# Properties predicted by machine learning for known or invented materials

1. YAuIn2 (I4/mmm): ML-DFT (r2SCAN) highest plasma frequency 5.46 eV
2. CoAl(110) coating on Ga2O3(100) (β-gallia type): ML-r2SCAN+rVV10 (remark: this method failed a lab check) contact angle 131 degrees
3. HfTe5(010) (Cmcm) on top of ThIr5(0001) (P6/mmm): ML-r2SCAN+rVV10 shortest distance across 2.56 Å
4. Y2CoSb3 (P-1): ML-r2SCAN+rVV10 size of the spin polarisation at Fermi level 1.3 %